Predictions of a model fitted to DFT for real and hypothetical materials (not first-principles results)

Within ML-r2SCAN meta-GGA, ZnGa<sub>2</sub>Se<sub>3</sub>S (space group I-42m) (at 300 kelvin) is found to have a lattice thermal conductivity without isotope scattering of 11 W/mK. Within ML-r2SCAN meta-GGA, Mg<sub>7</sub>Si<sub>2</sub>As<sub>2</sub> (space group P-4m2) (temperature: 300) is found to have a r2SCAN-BTE orientationally averaged lattice thermal conductivity at 300 K in the isotopically pure limit of 3 W/mK. Mg<sub>2</sub>CrMoO<sub>6</sub> (space group C2/c) (at 300 kelvin) was studied in ML-r2SCAN+U, where its lattice thermal conductivity without isotope scattering equals 16 W/mK. Within ML-r2SCAN+U, Fe3(LaO3)2 (space group Pnnm) (at 300 K) is found to have a lattice thermal conductivity without isotope scattering of 2.3 W/mK. Within ML-r2SCAN meta-GGA, Y<sub>2</sub>SbO<sub>5</sub> (space group P2<sub>1</sub>/m) is found to have a r2SCAN-BTE orientationally averaged lattice thermal conductivity at 300 K in the isotopically pure limit of 3.1 W/mK. Within ML-r2SCAN+rVV10, LuO(NO<sub>3</sub>) (space group Aem2) (at 300 kelvin) is found to have a lattice thermal conductivity without isotope scattering of 2.0 W/mK. TlS2 (space group I-42d) was studied in ML-r2SCAN meta-GGA, where its r2SCAN-BTE orientationally averaged lattice thermal conductivity at 300 K in the isotopically pure limit equals 0.5 W/mK. Within ML-r2SCAN meta-GGA, Er<sub>2</sub>O<sub>2</sub>Se (space group C2/c) (temperature: 300) is found to have a r2SCAN-BTE orientationally averaged lattice thermal conductivity at 300 K in the isotopically pure limit of 7 W/mK. CaIn<sub>2</sub>O<sub>4</sub> (space group Fd-3m) (at 300 kelvin) was studied in ML-r2SCAN meta-GGA, where its lattice thermal conductivity without isotope scattering equals 15 W/mK. Within ML-r2SCAN+rVV10, Rb2NaInBi2 (space group Ibam) (temperature: 300) is found to have a r2SCAN-BTE orientationally averaged lattice thermal conductivity at 300 K in the isotopically pure limit of 1.0 W/mK. Fr<sub>3</sub>CsMn<sub>3</sub>ZnF<sub>12</sub> (space group P2<sub>1</sub>/m) (at 300 kelvin) was studied in ML-r2SCAN+U, where its lattice thermal conductivity without isotope scattering equals 0.9 W/mK. Within ML-r2SCAN meta-GGA, BaLaMnN<sub>4</sub> (space group P2<sub>1</sub>/m) is found to have a r2SCAN-BTE orientationally averaged lattice thermal conductivity at 300 K in the isotopically pure limit of 1.9 W/mK. Within ML-r2SCAN meta-GGA, Sr<sub>2</sub>CrSbO<sub>6</sub> (space group P2<sub>1</sub>/c) is found to have a r2SCAN-BTE orientationally averaged lattice thermal conductivity at 300 K in the isotopically pure limit of 4 W/mK. Al<sub>4</sub>CS<sub>4</sub> (space group Cmc2<sub>1</sub>) (at 300 kelvin) was studied in ML-r2SCAN meta-GGA, where its lattice thermal conductivity without isotope scattering equals 28 W/mK. Sr2YMnN3 (space group P2/m) was studied in ML-r2SCAN meta-GGA, where its r2SCAN-BTE orientationally averaged lattice thermal conductivity at 300 K in the isotopically pure limit equals 5 W/mK. Within ML-r2SCAN+rVV10, KSe3 (space group P21/m) is found to have a r2SCAN-BTE orientationally averaged lattice thermal conductivity at 300 K in the isotopically pure limit of 0.6 W/mK. Within ML-r2SCAN meta-GGA, Hf<sub>2</sub>Zn<sub>5</sub>F<sub>18</sub> (space group P3<sub>1</sub>21) (at 300 kelvin) is found to have a lattice thermal conductivity without isotope scattering of 1.7 W/mK. Within ML-r2SCAN+rVV10, Cs2RbVS3Se (space group Pmn21) (temperature: 300) is found to have a r2SCAN-BTE orientationally averaged lattice thermal conductivity at 300 K in the isotopically pure limit of 0.30 W/mK. SnP2O6 (space group C2/m) (at 300 K) was studied in ML-r2SCAN meta-GGA, where its lattice thermal conductivity without isotope scattering equals 1.8 W/mK. CdC<sub>2</sub>S<sub>4</sub> (space group P2<sub>1</sub>/c) was studied in ML-r2SCAN meta-GGA, where its r2SCAN-BTE orientationally averaged lattice thermal conductivity at 300 K in the isotopically pure limit equals 1.4 W/mK. Li8As2Se (space group R-3) was studied in ML-r2SCAN+D4, where its r2SCAN-BTE orientationally averaged lattice thermal conductivity at 300 K in the isotopically pure limit equals 1.9 W/mK. CaAgWO<sub>6</sub> (space group C2/m) (at 300 kelvin) was studied in ML-r2SCAN+U, where its lattice thermal conductivity without isotope scattering equals 4 W/mK. Within ML-r2SCAN+rVV10, CdGaAsS (space group I2<sub>1</sub>2<sub>1</sub>2<sub>1</sub>) (temperature: 300) is found to have a r2SCAN-BTE orientationally averaged lattice thermal conductivity at 300 K in the isotopically pure limit of 9 W/mK. Within ML-r2SCAN+rVV10, HgBe<sub>4</sub>S<sub>5</sub> (space group R3m) (at 300 kelvin) is found to have a lattice thermal conductivity without isotope scattering of 11 W/mK. Ga2Al4O9 (space group P-3c1) (temperature: 300) was studied in ML-r2SCAN meta-GGA, where its r2SCAN-BTE orientationally averaged lattice thermal conductivity at 300 K in the isotopically pure limit equals 16 W/mK. Ni<sub>2</sub>ZnO<sub>3</sub> (space group Cmc2<sub>1</sub>) (at 300 kelvin) was studied in ML-r2SCAN meta-GGA, where its lattice thermal conductivity without isotope scattering equals 25 W/mK. Within ML-r2SCAN meta-GGA, Ca<sub>2</sub>HfO<sub>4</sub> (space group Pbam) (at 300 kelvin) is found to have a lattice thermal conductivity without isotope scattering of 9 W/mK. K<sub>2</sub>ZnSnO<sub>4</sub> (space group I-4) (at 300 kelvin) was studied in ML-r2SCAN meta-GGA, where its lattice thermal conductivity without isotope scattering equals 1.7 W/mK. As<sub>2</sub>SSe<sub>2</sub> (space group C2/m) was studied in ML-r2SCAN+rVV10, where its r2SCAN-BTE orientationally averaged lattice thermal conductivity at 300 K in the isotopically pure limit equals 1.5 W/mK. AgAlOS (space group Cc) (at 300 kelvin) was studied in ML-r2SCAN+rVV10, where its lattice thermal conductivity without isotope scattering equals 1.2 W/mK. Within ML-r2SCAN meta-GGA, Ba<sub>3</sub>AgSbO<sub>6</sub> (space group R-3c) (at 300 kelvin) is found to have a lattice thermal conductivity without isotope scattering of 2.0 W/mK. C<sub>13</sub>H<sub>19</sub>BO<sub>3</sub> (space group P-1) was studied in ML-r2SCAN meta-GGA, where its r2SCAN-BTE orientationally averaged lattice thermal conductivity at 300 K in the isotopically pure limit equals 1.4 W/mK.